Estimated by a model fitted to DFT

At the ML-r²SCAN+rVV10 level, the YGe3(010) (Cmcm)/HfSe3(101) (P2_1/m) interface (remark: this method failed a lab check: work of separation) shows a work of separation (WoS) of 3 J/m2.
According to ML-r²SCAN+rVV10, the Zr3AlN(010) (Cmcm)/Pt2Si3(0001) (P6_3/mmc) interface has a work of separation (WoS) of 4.26 J/m2.
At the ML-r²SCAN+rVV10 level, the PtSe2(0001) (P-3m1)/Pd2B(010) (Pnnm) interface shows a work of separation (WoS) of 1.17 J/m2.
According to ML-r²SCAN+rVV10, the Ni3B(010) (Pnma)/LaB6(111) (Pm-3m) interface has a work of separation (WoS) of 3.5 J/m2.
At the ML-r²SCAN+rVV10 level, I4/mmm NbGa3(101) on P63/mmc La(0001) shows a work of separation (WoS) of 2.93 J/m2.
According to ML-r²SCAN+rVV10, the Mg(0001) (P6_3/mmc)/Mo5Si3(101) (I4/mcm) interface has a work of separation (WoS) of 2.33 J/m2.
According to ML-r²SCAN+rVV10, the GeS(100) (Pnma)/BaSe3(100) (P-42_1m) interface has a work of separation (WoS) of 0.37 J/m2.
According to ML-r²SCAN+rVV10, the Y2BiO2(103) (I4/mmm)/RbI(100) (Fm-3m) interface (remark: this method failed a lab check: work of separation) has a work of separation (WoS) of 0.3 J/m2.